crystal & symmetry & case & method & remark & result \\
\hline
YPt$_{5}$Si & P4/mmm & - & ML-r2SCAN meta-GGA & - & bulk elastic modulus 202 GPa \\
CrB-type NiB (010) on tetragonal CuGaS$_{2}$ (101) & - & - & ML-r2SCAN+rVV10 with HSE06 band edges & this method failed a lab check & n-type Schottky barrier height 1.3 eV \\
Zn$_{2}$FeO$_{3}$ & Cc & at 300 K & ML-r2SCAN+U & - & lattice thermal conductivity κ$_{l}$ in the absence of isotopic disorder 23 W/mK \\
Ba0.5Ca0.5TiO3/La0.5Bi0.5ScO3 on AgNbO3(001) & - & - & an ML model of a dielectric-dependent hybrid+SOC & this method failed a lab check & CBO (La$_{0.5}$Bi$_{0.5}$ScO$_{3}$ − Ba$_{0.5}$Ca$_{0.5}$TiO$_{3}$) 1.2 eV \\